N1 P1 Ti2 (R-3m)
functional: ML-DFT (r2SCAN)
ε″ (interband, 2 eV): 18.8

Mg2ScV3Ga12Fe12Bi3 (P63mc)
functional: ML-DFT (r2SCAN)
ε″ (interband, 2 eV): 23.3

Hf3 Ru1 (P4/mmm)
functional: ML-DFT (r2SCAN)
ε″ (interband, 2 eV): 20.3

Cu1 Ge1 Ni1 Ti1 (I-4m2)
functional: ML-DFT (r2SCAN)
ε″ (interband, 2 eV): 21.1

Ca6 Co7 Ga26 In14 Y21 (P-62m)
functional: ML-DFT (r2SCAN)
ε″ (interband, 2 eV): 22.8

YIr6Si4 (P3m1)
functional: ML-DFT (r2SCAN)
ε″ (interband, 2 eV): 19.1

Nb3Ir2Ag3 (P-62m)
functional: ML-DFT (r2SCAN)
ε″ (interband, 2 eV): 24.3

Ca1 Ga2 Ho2 Pd1 Y6 (Cmcm)
functional: ML-DFT (r2SCAN)
ε″ (interband, 2 eV): 17.2